Predictions of a model fitted to DFT (not simulated directly)

ML-r²SCAN predicts that MnPd9Cu2 [P4/mmm] has a formation energy per atom of -0.16 eV per atom. ML-PBEsol gives Ti3V2N6 (112) [No. 63] an E_surf of 1.77 J/m2. ML-r2SCAN+rVV10 predicts that tantalum disilicide (10-10) on top of strontium oxide (100), fit 2 (remark: this method failed a lab check) has a work of separation per unit area of 1.47 J/m2. ML-r2SCAN+rVV10 gives LiGa3As2Te2 [No. 115] a formation energy per atom of -0.55 eV per atom. ML-r2SCAN with HSE06 band edges gives 3C-SiC(001) contacted by zirconium diboride (remark: this method failed a lab check) an electron Schottky barrier of 0.45 eV. ML-r2SCAN+rVV10 with HSE06 band edges gives rubidium sulfide (111) on a zinc oxide (0001)A substrate, fit 2 a valence band step from ZnO to Rb2S of 0.25 eV. ML-r²SCAN gives Sc8GeAs5 [No. 82] a plasma energy of 1.69 eV. ML-r²SCAN gives largely disordered CrHf/a-ZrO2 (remark: a learned potential made the glass; this method failed a lab check) an effective workfunction Φ_eff of 3.58 eV. ML-r²SCAN gives HgCdSeS [R3m] an effective mass of a hole (m*_h) of 0.61 m_0. ML-r2SCAN, quasi-harmonic to first order gives K4Re6O19 [No. 197] an average linear CTE at 300 K (r2SCAN) of 6.2 ppm/K. ML-r²SCAN gives CuMg3C2 [No. 156] a G-modulus of 41.6 GPa. ML-r²SCAN predicts that 6H-SiC(0001) contacted by NbCrN has an interfacial energy per unit area (γ_int) of 0.42 J/m2.